Formula  Symmetry  System  Method  Remark  Result
Zr2TaC3  P-3m1  neutral C vacancy, C-rich  ML-DFT-r2SCAN  -  defect formation enthalpy ΔHf 0.68 eV
a-Si0.45Al0.44P0.11O1.835  -  -  ML-DFT-r2SCAN  a learned potential made the glass  static relative permittivity 5.07
a-Te0.83Y0.17O1.915  -  -  ML-DFT-r2SCAN  a learned potential made the glass  static relative permittivity 19.5
NaBa3BiO6  R-3c  -  ML-DFT-r2SCAN  -  total (electronic + ionic) dielectric constant 14.4